{"formula": "Ce(111) bonded to ZrO2(001) (baddeleyite type)", "xc": "ML-r2SCAN+rVV10", "remark": "this method failed a lab check", "ideal work of separation [J m-2]": 2.09}
{"formula": "Pd(001) on RhSi(001) (FeSi structure)", "xc": "ML-r2SCAN+rVV10", "remark": "this method failed a lab check", "ideal work of separation [J m-2]": 3.91}
{"formula": "Cu(001) bonded to calcium hexaboride-type YB6(111)", "xc": "ML-r2SCAN+rVV10", "remark": "this method failed a lab check", "ideal work of separation [J m-2]": 2.24}
{"formula": "Pd(111) bonded to GeO2(110) (rutile type)", "xc": "ML-r2SCAN+rVV10", "remark": "this method failed a lab check", "ideal work of separation [J m-2]": 1.22}
{"formula": "Fe(110) bonded to wolframite-type MgWO4(−111)", "xc": "ML-r2SCAN+rVV10", "remark": "this method failed a lab check", "ideal work of separation [J m-2]": 1.44}
{"formula": "Pd(111) bonded to valentinite-type Sb2O3(100)", "xc": "ML-r2SCAN+rVV10", "remark": "this method failed a lab check", "ideal work of separation [J m-2]": 0.99}
{"formula": "Al3Sc(111) bonded to rutile-type SnO2(100)", "xc": "ML-r2SCAN+rVV10", "remark": "this method failed a lab check", "ideal work of separation [J m-2]": 2.87}
{"formula": "CuPd(110) bonded to B-ended aluminium diboride-type ZrB2(0001)", "xc": "ML-r2SCAN+rVV10", "remark": "this method failed a lab check", "ideal work of separation [J m-2]": 4.35}
{"formula": "RuAl(110) bonded to zircon-type HfSiO4(101)", "xc": "ML-r2SCAN+rVV10", "remark": "this method failed a lab check", "ideal work of separation [J m-2]": 1.43}
{"formula": "Ca(111) on IrO2(101) (rutile structure)", "xc": "ML-r2SCAN+rVV10", "remark": "this method failed a lab check", "ideal work of separation [J m-2]": 4.12}
{"formula": "Zr(0001) bonded to rock salt-type ZrN(110)", "xc": "ML-r2SCAN+rVV10", "remark": "this method failed a lab check", "ideal work of separation [J m-2]": 3.97}
{"formula": "AgMg(110) bonded to Ga2O3(010) (β-gallia type)", "xc": "ML-r2SCAN+rVV10", "remark": "this method failed a lab check", "ideal work of separation [J m-2]": 2.05}
{"formula": "Au(111) on AlN(11−20) (wurtzite structure)", "xc": "ML-r2SCAN+rVV10", "remark": "this method failed a lab check", "ideal work of separation [J m-2]": 1.45}
{"formula": "Fe(110) bonded to rock salt-type MgO(110)", "xc": "ML-r2SCAN+rVV10", "remark": "this method failed a lab check", "ideal work of separation [J m-2]": 2.28}
{"formula": "Sb(0001) bonded to O-ended delafossite-type PtCoO2(01−11)", "xc": "ML-r2SCAN+rVV10", "remark": "this method failed a lab check", "ideal work of separation [J m-2]": 1.12}
{"formula": "Al3Sc(111) bonded to MnP-type PdSi(011)", "xc": "ML-r2SCAN+rVV10", "remark": "this method failed a lab check", "ideal work of separation [J m-2]": 2.35}